Estimates, from a fitted model

# ML-estimated band gap [eV]; ML-estimated thermal conductivity [W/(m K)]; ML-estimated volume per atom [Å³/atom]; ML-estimated modulus of compression [GPa]
Cu1.95NiGe0.222B0.148Sn0.64Se4: 1.1 1.7 21 60
Cu<sub>0.5</sub>GePb<sub>1.75</sub>S<sub>3.88</sub>O<sub>0.12</sub>: 1.6 0.55 24 38.9
NdIO: 4.5 2.9 25 39.0
RbBi<sub>4</sub>Te<sub>6</sub>: 0.20 0.74 35 30.5
ReMoS<sub>4</sub>: 1.3 38 17.7 58
Ca<sub>3</sub>Si(SbSe<sub>4</sub>)<sub>2</sub>: 1.4 0.60 26 37.4
La<sub>2</sub>ICl<sub>2</sub>O<sub>9</sub>: 5.1 1.3 16.4 43.0
RuS<sub>1.786</sub>O<sub>0.114</sub> (Pa-3, #205): 1.3 14 14.5 192
GaSi: 0.79 10 19.1 73
Sr<sub>6</sub>H<sub>12</sub>Ge<sub>6</sub>O<sub>24</sub>: 5.4 2.4 11.6 67
Rb3HoC2O7: 5.4 1.2 16.3 44.6
BeMg3Te4: 3.4 4.4 30 43.9
Ba<sub>2</sub>As<sub>0.68</sub>Sb<sub>1.32</sub>S<sub>5</sub>: 1.8 0.67 28 31.4
BeSnSb<sub>2</sub>: 0.52 8 27 55
CeITe: 2.1 1.0 36 32.5
K0.08Rb0.92Zn2BBr2O3: 5.9 1.9 23 26.1
Lu2Te3 (R-3c): 1.4 2.0 33 40.8
CsSb<sub>2</sub>ClO<sub>4</sub>: 3.3 1.6 21 28.8
Ga<sub>1.8</sub>Cu<sub>0.2</sub>S<sub>2.95</sub>: 2.6 3.0 21 52
AgZnAsS<sub>3</sub>: 2.1 0.65 21 39.2
Si<sub>0.98</sub>Ga<sub>0.02</sub> (Ia-3, #206): 0.60 15 19.6 93
BGeO3: 5.3 15 10.7 102
AlZn<sub>2</sub>AgS<sub>4</sub>: 3.2 1.7 20 75
Rb<sub>4</sub>HoNb<sub>2</sub>Ag<sub>3</sub>S<sub>10</sub>: 2.1 0.53 26 28.7